a-Si0.49La0.48Sr0.03OxNy (N/(N+O) = 0.27) by ML-r²SCAN (remark: a learned potential made the glass) -> estimated E_gap (incl. tail states) 3.25 eV
a-Ga24Sb14Si4Te58 by ML-r2SCAN+D3 (remark: a learned potential made the glass) -> estimated bandgap without tail states 1.20 eV
a-As22Se6Si4Te68 by ML-r2SCAN+D3 (remark: a learned potential made the glass) -> estimated bandgap without tail states 1.00 eV
a-Ga6Ge7Se87 by ML-r2SCAN+D3 (remark: a learned potential made the glass) -> estimated bandgap without tail states 1.54 eV
a-As35Se28Te37 by ML-r2SCAN+D3 (remark: a learned potential made the glass) -> estimated bandgap without tail states 1.20 eV
amorphous Sb64Sc19Mg17 oxynitride with 30% N by ML-HSE (remark: a learned potential made the glass) -> estimated E_gap (incl. tail states) 2.86 eV
a-Si0.62Y0.24Ti0.14O1.88 by ML-r²SCAN (remark: a learned potential made the glass) -> estimated E_gap (incl. tail states) 3.41 eV
a-Si0.58Sr0.3Ti0.12OxNy (N/(N+O) = 0.4) by ML-r²SCAN (remark: a learned potential made the glass) -> estimated E_gap (incl. tail states) 2.31 eV
amorphous Sb30Ge17Ga8S37Te8 by ML-HSE (remark: a learned potential made the glass) -> estimated bandgap without tail states 1.65 eV
a-Br6Ge24S18Se52 by ML-r2SCAN+D3 (remark: a learned potential made the glass) -> estimated bandgap without tail states 1.91 eV
a-As31Sb7Se62 by ML-HSE (remark: a learned potential made the glass) -> estimated bandgap without tail states 2.09 eV
amorphous La55Si45 oxynitride with 13% N by ML-r²SCAN (remark: a learned potential made the glass) -> estimated E_gap (incl. tail states) 3.66 eV